Li2Na2S4Ti in P4_2/mcm by ML-r²SCAN => m_h* (∥ c) 1.5 m₀
AgSrO2 in Cmcm by ML-r²SCAN+U => m_h* (∥ c) 0.9 m₀
BiCaF5 in Pbcm by ML-r²SCAN => m_h* (∥ c) 5 m₀
Ba3H12La4O3 in Cmc2_1 by ML-r²SCAN => m_h* (∥ c) 2.1 m₀
O6Ra4Rh in R-3c by ML-r²SCAN => m_h* (∥ c) 2.3 m₀
In2PoTeS2I2 in Fdd2 by ML-r²SCAN+rVV10 => m_h* (∥ c) 2.8 m₀
La2SiBr2 in P-3m1 by ML-r²SCAN+rVV10 => m_h* (∥ c) 19 m₀
Cl6Fr3InK2 in C2/m by ML-r²SCAN+rVV10 => m_h* (∥ c) 5 m₀
AlBr6K2Rb3 in C2/m by ML-r²SCAN+rVV10 => m_h* (∥ c) 7 m₀
K4Sb2Sr in R-3m by ML-r²SCAN => m_h* (∥ c) 2.7 m₀
SrCuScTe2S in Cmcm by ML-r²SCAN => m_h* (∥ c) 1.0 m₀
C14H10N4O6 in P2_1/c by ML-r²SCAN+rVV10 => m_h* (∥ c) 5 m₀
BaBrFeO2 in Cmcm by ML-r²SCAN => m_h* (∥ c) 5 m₀
CuLa4O10Zn3 in R3 by ML-r²SCAN+U => m_h* (∥ c) 2.6 m₀
CoCrRb2Se4 in Fddd by ML-r²SCAN+rVV10 => m_h* (∥ c) 9 m₀
PdPtSbO6 in C2/c by ML-r²SCAN => m_h* (∥ c) 2.0 m₀
Cd10Cu3In15S14Se20 in P-1 by ML-r²SCAN => m_h* (∥ c) 4 m₀
Fr3TeF7 in Cmc21 by ML-r²SCAN => m_h* (∥ c) 10 m₀
Co6Ni2O23Sc6Te2 in P-3m1 by ML-r²SCAN+U => m_h* (∥ c) 11 m₀
AuCl7Cs2 in R32 by ML-r²SCAN+rVV10 => m_h* (∥ c) 4 m₀
O4Sn2Zr in P2_1/c by ML-r²SCAN+rVV10 => m_h* (∥ c) 0.9 m₀
Mg2O6PSc in Cmcm by ML-r²SCAN => m_h* (∥ c) 2.5 m₀
CuLaO2 in P3m1 by ML-r²SCAN => m_h* (∥ c) 6 m₀
AgBr4Na2Rb in Cmcm by ML-r²SCAN+rVV10 => m_h* (∥ c) 2.7 m₀
Nb3ScSe6 in P6_3/mcm by ML-r²SCAN => m_h* (∥ c) 0.5 m₀
ordered ZnTe0.75Se0.25 in R3m by ML-r²SCAN+rVV10 => m_h* (∥ c) 1.8 m₀
AlCl4NaO6S3 in Pnma by ML-r²SCAN+rVV10 => m_h* (∥ c) 12 m₀
F3HSr in Cmce by ML-r²SCAN => m_h* (∥ c) 6 m₀
K3Y2(BO3)3 in Pna21 by ML-r²SCAN => m_h* (∥ c) 11 m₀
Ag2Ge2Se11Ti2 in Pnma by ML-r²SCAN+rVV10 => m_h* (∥ c) 3 m₀
As6BaCa2Zn6 in P-1 by ML-r²SCAN => m_h* (∥ c) 0.6 m₀
Y2MnSnO6 in R3 by ML-r²SCAN+U => m_h* (∥ c) 7 m₀